- amorphous Si-Ca-O-N (cation ratio Si:Ca = 75:25, N/(N+O) = 0.72): ML-r2SCAN meta-GGA (remark: a learned potential made the glass) static dielectric constant 10
- amorphous hafnium silicon aluminum oxide (Si/(Hf+Si+Al) = 0.12, Al/(Hf+Si+Al) = 0.06): ML-r2SCAN meta-GGA (remark: a learned potential made the glass) static dielectric constant 16
- amorphous Al58B34Ge8 oxide: ML-r2SCAN meta-GGA (remark: a learned potential made the glass) static dielectric constant 6.8
- amorphous Sn–Ge–Se (23 at.% Sn, 9 at.% Ge and 68 at.% Se): ML-r2SCAN meta-GGA (remark: a learned potential made the glass) static dielectric constant 13